# Neural-network predictions for known or invented materials (not simulated directly)

| formula | symmetry | system | functional | remark | result |
|---|---|---|---|---|---|
| Pm-3n V3Si(100) on P4/nmm ZrS(001) | - | - | ML-r2SCAN+rVV10 | this method failed a lab check | work of separation per unit area 2.2 J/m2 |
| Zn14Ga12Ag2PdRh7 | P-3m1, #164 | - | ML-DFT (r2SCAN) | - | bare plasma frequency ωpl 4.9 eV |
| PdCu2AgAu | C2/m, #12 | - | ML-DFT (r2SCAN) | - | bare plasma frequency ωpl 6.6 eV |
| Tb5Ni3Ag2S12 | I4/m, #87 | (121) facet | ML-DFT (r2SCAN) | - | E_vac − EF 5.2 eV |